amorphous Si$_{0.44}$Mg$_{0.38}$Zr$_{0.18}$O$_{0.896}$N$_{0.483}$ / ML-r2SCAN+rVV10 (remark: a learned potential made the glass) / density 3.4 g/cm³
Ga4Te3 (space group Pnnm) / ML-r2SCAN+rVV10 / mean lattice thermal conductivity with one isotope of each element at 300 K by the Boltzmann equation in r2SCAN 1.1 W/(m K)
F$_{3}$Mg (space group R$\bar{3}$, rhombohedral) / ML-PBEsol+U (remark: without LO-TO splitting) / highest zone-center phonon frequency 554 cm-1
Ag$_{2}$Fe$_{2}$LiN$_{3}$ (space group C2/c, monoclinic), absolute temperature 300 K / ML-DFT-r2SCAN / isotopically pure lattice thermal conductivity 5 W/(m K)
As$_{2}$SiZn (space group I$\bar{4}$2d, tetragonal), substitutional Cu on the Zn site / ML-DFT-HSE06 (remark: further charges may be stable) / transition level above valence band (+1/0) 0.0 eV
amorphous Si74Zn20Fe6 oxynitride with 22% N / ML-r2SCAN with HSE06's shift (remark: a learned potential made the glass; this method failed a lab check) / predicted Tauc gap 4.6 eV
CaF$_{4}$Zn (space group I4/mcm, tetragonal), neutral Zn-site vacancy, Zn-rich conditions / ML-DFT-r2SCAN / formation energy 8.9 eV
Bi$_{2}$LaLi$_{2}$Na (space group P$\bar{3}$m1, trigonal), interstitial H / an ML model of the study of a defect (r2SCAN+rVV10, against HSE06's band edges) (remark: further charges may be stable) / defect's formation energy in mid-gap, under the growth that favours it 1.0 eV
Ba$_{3}$Cu$_{4}$ (space group Immm, orthorhombic) / ML-DFT-r2SCAN / shear modulus 11 GPa
amorphous 44ZnO–41SnO$_{2}$–15ZrO$_{2}$ (mol%) / ML-r2SCAN+rVV10 (remark: a learned potential made the glass) / density 6.1 g/cm³
O$_{10}$Si$_{3}$Ti$_{2}$ (space group Cmm2, orthorhombic) / ML-DFT-r2SCAN (remark: without LO-TO splitting) / highest zone-center phonon frequency 1006 cm-1
Ca$_{12}$Cu$_{7}$InIr$_{4}$Sc$_{5}$ (space group P$\bar{3}$m1, trigonal) / ML-DFT-r2SCAN / phonon-limited resistivity at 300 K 56 μΩ cm
CuH$_{12}$I$_{2}$N$_{4}$O$_{4}$Te$_{6}$ (space group P2$_{1}$/c, monoclinic) / ML-r2SCAN+rVV10 / hole mass 2.7 m_e
Mo$_{2}$N$_{3}$Sc$_{2}$ (space group P$\bar{6}$m2, hexagonal) / ML-r2SCAN+rVV10 / predicted band gap 0.0 eV
BNSr (space group Cmcm, orthorhombic) / ML-DFT-r2SCAN / bulk modulus 76 GPa
Cs2ZnCuF6 (space group Fm-3m) / ML-DFT-r2SCAN / hole mass 2.4 m_e
Br$_{2}$ClCsFr$_{2}$ (space group P$\bar{3}$m1, trigonal) / ML-r2SCAN+rVV10 / hole mass 5 m_e
Fd-3m PrMg2(100) on R3m InGaZnO4(11-20) / ML-r2SCAN+rVV10 with HSE06 band edges (remark: this method failed a lab check; 4f levels left out) / electron barrier -0.2 eV
Ge$_{2}$N$_{10}$Nb$_{7}$ (space group P$\bar{3}$m1, trigonal), (0001) surface / ML-DFT-r2SCAN / surface energy 0.1 J/m2
MnPN4 (space group P-1) / ML-r2SCAN+U / predicted band gap 0.5 eV
LiNa$_{2}$S$_{3}$SbSe (space group Pmn2$_{1}$, orthorhombic) / ML-DFT-HSE06 / predicted band gap 2.9 eV
BiO$_{8}$Sc$_{3}$Sr$_{2}$ (space group R3m, rhombohedral), absolute temperature 300 K / ML-DFT-r2SCAN / isotopically pure lattice thermal conductivity 4 W/(m K)
interface between Pt(111) and Li$_{3}$PO$_{4}$(110) (lithiophosphate type) / ML-r2SCAN+rVV10 with HSE06 band edges / electron barrier 5.4 eV
AgAsO$_{5}$Sn (space group C2/c, monoclinic), interstitial H / ML-r2SCAN with HSE06 band edges (remark: further charges may be stable) / transition level above valence band (+1/0) 2.3 eV